These calculated values have been blurred a little, so none is exact

Formula, Space group, System, Theory, Remark, Result
α-Al2O3, -, complex of substitutional C on the Al sublattice and a Cl atom occupying an O site, approximate HSE06, a lower state of C_Al–Cl_O(+3) may be missing; C_Al–Cl_O can rearrange into a lower defect, energy released by the reaction C_Al(+2) + Cl_O(+1) → C_Al–Cl_O(+3) 0.69 eV
alpha-quartz GeO2, -, nearest-neighbor pair of a silicon atom occupying a germanium site and substitutional nitrogen on the oxygen sublattice, approximate HSE06, -, binding energy (positive if they attract) (Fermi level at the conduction band's bottom) -0.39 eV
α-quartz SiO2, -, nearest-neighbor pair of an O interstitial and a H_i interstitial, approximate HSE06, -, binding energy (positive if they attract) (Fermi level at the valence band's top) -0.58 eV
β-Si3N4, -, complex of Hf at a Si site and a P atom occupying a Si site, approximate HSE06, some electrons of Hf_Si(-2) may be the host's own, stabilization energy of the pair in Hf_Si(-2) + P_Si(-1) → Hf_Si–P_Si(-3) 1.52 eV
wurtzite GaN, P63mc, Be on Ga's site next to F on N's site, approximate HSE06, -, binding energy (positive if they attract) (Be_Ga(-1) + F_N(+2) → Be_Ga–F_N(+1)) 2.16 eV
zinc-blende InP, F-43m, Se_P substitution next to a Si_In substitution, approximate HSE06, -, equilibrium binding energy at mid-gap -0.54 eV
monoclinic ZrO2, P21/c, first-neighbour pair formed by the Mg-on-Zr substitution and a single Al atom replacing Zr, approximate HSE06, the host may rearrange around Al_Zr–Mg_Zr(+2); the host may rearrange around Al_Zr(+1); the host may rearrange around Mg_Zr(+1), pair binding energy (Al_Zr(+1) + Mg_Zr(+1) → Al_Zr–Mg_Zr(+2)) 0.94 eV
"Hf0.5Zr0.5O2 in hafnia's polar orthorhombic form, with Hf and Zr in alternate (001) planes", -, vacancy on the O site next to a V_Zr vacancy, approximate HSE06, v_Zr can rearrange into a lower defect, pair binding energy at total charge -3 1.75 eV